# Values estimated by a neural network for real and hypothetical materials

BL Ta₂NiSe₆ was studied in ML-r²SCAN+rVV10 (remark: this method failed a lab check), where its work of separation equals 0.336 J/m^2. Within ML-r²SCAN+rVV10, bilayer HfNI (remark: this method failed a lab check) is found to have a work of separation of 0.277 J/m^2. Within ML-r²SCAN+rVV10, BL TaTe₄I (remark: this method failed a lab check) is found to have a work of separation of 0.289 J/m^2. BL Ga₂S₅ was studied in ML-r²SCAN+rVV10 (remark: this method failed a lab check), where its work of separation equals 0.294 J/m^2. Within ML-r²SCAN+rVV10, BL TaFeTe₃ (remark: this method failed a lab check) is found to have a work of separation of 0.334 J/m^2. Within ML-r²SCAN+rVV10, bilayer TaIrS4 (remark: this method failed a lab check) is found to have a work of separation of 0.336 J/m^2. Within ML-r²SCAN+rVV10, BL VGeTe₃ (remark: this method failed a lab check) is found to have a work of separation of 0.299 J/m^2. Within ML-r²SCAN+rVV10, BL CoSe (remark: this method failed a lab check) is found to have a work of separation of 0.380 J/m^2. BL CoFeTe₄ was studied in ML-r²SCAN+rVV10 (remark: this method failed a lab check), where its work of separation equals 0.574 J/m^2. BL TaRuTe₄ was studied in ML-r²SCAN+rVV10 (remark: this method failed a lab check), where its work of separation equals 0.365 J/m^2. Within ML-r²SCAN+rVV10, BL ThCl₂ (remark: this method failed a lab check) is found to have a work of separation of 0.230 J/m^2. BL ZrTeSe was studied in ML-r²SCAN+rVV10 (remark: this method failed a lab check), where its work of separation equals 0.295 J/m^2. bilayer Td-SnTe2 was studied in ML-r²SCAN+rVV10 (remark: this method failed a lab check), where its work of separation equals 0.321 J/m^2. Within ML-r²SCAN+rVV10, BL MnBi₂Se₄ (remark: this method failed a lab check) is found to have a work of separation of 0.296 J/m^2. bilayer Nb2CSe2 was studied in ML-r²SCAN+rVV10 (remark: this method failed a lab check), where its work of separation equals 0.386 J/m^2. Within ML-r²SCAN+rVV10, 2L-TaSe₂Br₂ (SG 12) (remark: this method failed a lab check) is found to have a work of separation of 0.231 J/m^2.